Estimates for ideal, clean interfaces

ML-r2SCAN+rVV10 gives R-3m RbSmS2(10-14) on Fd-3m ZnGa2O4(110) an ideal work of separation (W_sep) of 0.95 J m⁻².

ML-r2SCAN+rVV10 predicts that Al(001)/PbWO4(101) (remark: this method failed a lab check: a work of adhesion's change between two substrates) has a separation work of 0.7 J m⁻².